Estimates, from a fitted model

Each compound, then its ML-estimated transverse sound speed [km s⁻¹]
ErMn3Pd9, 2.34
Y2Co, 1.60
Nb15Si26, 4.95
MgN4, 3.70
K6Ta2Cr3Ag3S14, 2.18
Pr3WS6Cl3, 2.28
Sr2Ge0.39Si0.61, 2.26
Sn0.89Ta0.11O2, 3.74